{"formula": "ordered AlSb₀.₁₂₅P₀.₈₇₅", "sg": "F4̄3m", "case": "interstitial Al diffusion, ion charge: 3, path: the easiest", "xc": "ML-r2SCAN on a learned potential's paths", "activation barrier for hopping [eV]": 1.28}